Values estimated by a neural network for materials that may not exist

formula; space group; case; functional; remark; (+/0) CTL above the VBM [eV]
Ba2SrBi2; P-3m1; Bi self-interstitial (Bi(i)); ML-r2SCAN+rVV10 with HSE06 band edges; further charges may be stable; 0.34
ordered CdTe0.25Se0.75; P-43m; Y atom occupying a Cd lattice site (Y(Cd)); ML-HSE; further charges may be stable; 1.39
AgMg2InSe4; I-42m; Zr atom occupying an Ag lattice site (Zr(Ag)); ML-HSE; further charges may be stable; 2.14
SnHgSi2P4; I-4; Si on the Sn site (Si(Sn)); ML-HSE; further charges may be stable; 0.04
V2Te2O9; P21/c; interstitial H (H(i)); ML-HSE; further charges may be stable; 1.79
Ca4V2O9; P21/c; interstitial Li (Li(i)); ML-DD-RSH-CAM; further charges may be stable; 4.11
RuGa2; Fddd; Ti on Ga's site; ML-HSE; further charges may be stable; 0.33
gallium niobate; C2/m; F atom occupying an O lattice site (F(O)); ML-r2SCAN with HSE06 band edges; further charges may be stable; 4.06